Learned estimates of DFT results for known or invented materials:

With ML-r2SCAN with HSE06 band edges, we obtain for a substitutional F impurity at the O site (F_O) in Cs2C2O4 (cesium oxalate) [P21/c] (remark: further charges may be stable) a transition level ε(+/0) measured from the VBM of 2.7 eV.